## trigonal GeI₂ (P3̄m1)
ML-DD-r2SCANH with spin-orbit coupling results
estimated electronic band gap: 2.60 eV

## triclinic La₄MnFe₂GaO₁₂ (P1)
ML-HSE results
estimated electronic band gap: 2.28 eV

## orthorhombic Rh₆Zn₅In (Immm)
ML-HSE results
estimated electronic band gap: 0.00 eV

## triclinic Y₆InSn₃AsSe (P1)
ML-HSE results
estimated electronic band gap: 0.00 eV

## BaMgNbVO6 (P1)
ML-HSE results
estimated electronic band gap: 2.48 eV

## rhombohedral CsIO₃ (R3m)
ML-DD-RSH-CAM with spin-orbit coupling results
estimated electronic band gap: 5.80 eV

## triclinic Zn₇Fe₂Ni₇Ge₇PdRh₁₆ (P1)
ML-HSE results
estimated electronic band gap: 0.00 eV

## orthorhombic ThAl₆In₉BrN₁₆ (Pmmn)
ML-GW (G0W0 from r2SCAN) results
estimated electronic band gap: 1.99 eV

## tetragonal Tl₃Pb₂F₇ (I4/mmm)
ML-HSE results
estimated electronic band gap: 3.95 eV

## triclinic SiGe₃As₂O₁₃ (P1̄)
ML-HSE results
estimated electronic band gap: 4.26 eV

## orthorhombic CuNiGaS₃ (C222₁)
ML-HSE results
estimated electronic band gap: 1.47 eV

## CdIn2Cl6 (I-4m2)
ML-HSE results
estimated electronic band gap: 3.24 eV